# Estimates from a network trained on simulations for known or invented materials (not calculations)

Task: estimate the ML-r2SCAN meta-GGA result for orthorhombic SrPd5Si2 [Immm].
Answer: fraction of incident sunlight absorbed by an opaque specimen 39.6 %

Task: estimate the ML-r2SCAN meta-GGA result for monoclinic La2YAg4S7 [C2/m].
Answer: fraction of incident sunlight absorbed by an opaque specimen 77.7 %

Q: What does ML-r2SCAN meta-GGA give for cubic TiCrIrAl [F-43m]?
A: The fraction of incident sunlight absorbed by an opaque specimen is 50.8 %.

Q: What does ML-r2SCAN meta-GGA give for orthorhombic TiMnSb [Pnma]?
A: The fraction of incident sunlight absorbed by an opaque specimen is 47.8 %.

Q: What does ML-r2SCAN+rVV10 give for monoclinic AlSbTe4 [C2/m]?
A: The fraction of incident sunlight absorbed by an opaque specimen is 53.2 %.

Task: estimate the ML-r2SCAN meta-GGA result for monoclinic Ba4Al5Si2 [P2/m].
Answer: fraction of incident sunlight absorbed by an opaque specimen 52.2 %

Task: estimate the ML-r2SCAN meta-GGA result for hexagonal LaPd6As4 [P-6m2].
Answer: fraction of incident sunlight absorbed by an opaque specimen 43.1 %

Q: What does ML-r2SCAN meta-GGA give for tetragonal Sc3Mg2 [P4/mmm]?
A: The fraction of incident sunlight absorbed by an opaque specimen is 42.5 %.

Q: What does ML-r2SCAN+rVV10 give for cubic CaSb [Fm-3m]?
A: The fraction of incident sunlight absorbed by an opaque specimen is 46.4 %.

Q: What does ML-r2SCAN meta-GGA give for hexagonal Ca12Ga8Co11Sb2P4 [P63mc]?
A: The fraction of incident sunlight absorbed by an opaque specimen is 49.9 %.

Task: estimate the ML-r2SCAN meta-GGA result for tetragonal Zr2TiMgTe [P4/mmm].
Answer: fraction of incident sunlight absorbed by an opaque specimen 44.6 %

Q: What does ML-r2SCAN meta-GGA give for orthorhombic Nb2Fe3Cu3 [Pmmm]?
A: The fraction of incident sunlight absorbed by an opaque specimen is 38.8 %.

Q: What does ML-r2SCAN meta-GGA give for monoclinic Sr3PtZr [C2/m]?
A: The fraction of incident sunlight absorbed by an opaque specimen is 45.4 %.

Task: estimate the ML-r2SCAN meta-GGA result for monoclinic O2AuGe2 [C2/m].
Answer: fraction of incident sunlight absorbed by an opaque specimen 63.8 %

Q: What does ML-r2SCAN meta-GGA give for ZrCoCu2 [I4/mmm]?
A: The fraction of incident sunlight absorbed by an opaque specimen is 46.7 %.

Task: estimate the ML-r2SCAN meta-GGA result for monoclinic Ba6Ru2Au [C2/m].
Answer: fraction of incident sunlight absorbed by an opaque specimen 52.1 %

Task: estimate the ML-r2SCAN meta-GGA result for monoclinic HfTi3TaN5 [Cm].
Answer: fraction of incident sunlight absorbed by an opaque specimen 20.4 %

Task: estimate the ML-r2SCAN meta-GGA result for Mg8Au2Ge [Immm].
Answer: fraction of incident sunlight absorbed by an opaque specimen 33.0 %

Q: What does ML-r2SCAN meta-GGA give for Ba3Ag2Al4 [C2/m]?
A: The fraction of incident sunlight absorbed by an opaque specimen is 46.4 %.

Q: What does ML-r2SCAN meta-GGA give for TeRh4S8 [P-3]?
A: The fraction of incident sunlight absorbed by an opaque specimen is 55.3 %.

Q: What does ML-r2SCAN meta-GGA give for Y2GeSi3 [Imm2]?
A: The fraction of incident sunlight absorbed by an opaque specimen is 35.3 %.

Q: What does ML-r2SCAN meta-GGA give for cubic Cr3Co2SiC [Fd-3m]?
A: The fraction of incident sunlight absorbed by an opaque specimen is 42.0 %.

Q: What does ML-r2SCAN meta-GGA give for Hf3ZrCa2 [P-3m1]?
A: The fraction of incident sunlight absorbed by an opaque specimen is 41.9 %.

Task: estimate the ML-r2SCAN meta-GGA result for tetragonal La3Ga2Ag4Ru3 [I4/m].
Answer: fraction of incident sunlight absorbed by an opaque specimen 42.0 %